# Values estimated by a neural network for possibly hypothetical materials (not first-principles results)

Sr4P2Se (space group I4_1/amd) by ML-r²SCAN+rVV10 → Poisson ratio (ν) 0.321
Ag3Ni24In3Al18Dy2 (space group P4/mmm) by ML-r2SCAN meta-GGA → Poisson ratio (ν) 0.317
SnCo2As (space group Pmmn) by ML-r2SCAN meta-GGA → Poisson ratio (ν) 0.276
NiLa2GeO6 (space group P2_1/c) by ML-r²SCAN+U → Poisson ratio (ν) 0.298